Surrogate-model predictions

With ML-estimated r2SCAN+rVV10, we obtain for a cubic NaCl(100)/tetragonal CuPN2(110) stack a W_sep of 0.4 J/m². With ML-estimated r2SCAN+rVV10, we obtain for a hexagonal WC(11-20)/tetragonal Pt2Si(101) stack a W_sep of 3.37 J/m². Calculations on a cubic ZrMo2(111)/rhombohedral Bi(0001) stack with ML-estimated r2SCAN+rVV10 yield a W_sep of 2.23 J/m². Calculations on Cmcm ZrGe2(010) on P63/mmc La(0001) with ML-estimated r2SCAN+rVV10 yield a W_sep of 3.09 J/m². With ML-estimated r2SCAN+rVV10, we obtain for a hexagonal Ru(0001)/orthorhombic ZrGe(110) stack a W_sep of 3.48 J/m². With ML-estimated r2SCAN+rVV10, we obtain for a hexagonal InN(10-10)/orthorhombic InGaN2(100) [wurtzite (11-20)] stack a W_sep of 1.79 J/m². With ML-estimated r2SCAN+rVV10, we obtain for an orthorhombic Cu2CdSiS4(010)/orthorhombic Cu2MgSiS4(010) stack a W_sep of 0.7 J/m². With ML-estimated r2SCAN+rVV10, we obtain for a cubic PtSn2(111)/cubic BaMoO3(100) stack a W_sep of 1.06 J/m². Calculations on a hexagonal Co(10-10)/hexagonal WC(11-20) stack with ML-estimated r2SCAN+rVV10 yield a W_sep of 4.48 J/m². Calculations on a tetragonal NbIr(100)/tetragonal V3B2(100) stack with ML-estimated r2SCAN+rVV10 yield a W_sep of 5.77 J/m². With ML-estimated r2SCAN+rVV10, we obtain for Fm-3m Ni(111) on F-43m CdSe(111)A (remark: this method failed a lab check: work of separation) a W_sep of 1.71 J/m². Calculations on P63/mmc PtSn(10-10) on P63/mmc Zr(10-11) with ML-estimated r2SCAN+rVV10 yield a W_sep of 3.26 J/m².